Surrogate-model predictions

orthorhombic SrGa2Te4(110) covered by tetragonal magnesium fluoride (110) by ML-estimated r2SCAN+rVV10 → interface separation energy 0.57 J/m2
Cmcm Pd3Te2(010) on F-43m GaP(110) by ML-estimated r2SCAN+rVV10 (remark: this method failed a lab check: work of separation) → interface separation energy 1.07 J/m2
tetragonal MnIr(101) covered by face-centered cubic gold(110) by ML-estimated r2SCAN+rVV10 → interface separation energy 2.96 J/m2
cubic sodium chloride (100) covered by hexagonal yttrium disilicide (10-10) by ML-estimated r2SCAN+rVV10 (remark: this method failed a lab check: work of separation) → interface separation energy 0.3 J/m2